## diamond(111) with a Zr2Ni overlayer
ML-DFT-r2SCAN results
interface energy: 2.38 J/m^2

## GaSb(001) with a NbSi2 overlayer
ML-DFT-r2SCAN results
interface energy: 1.52 J/m^2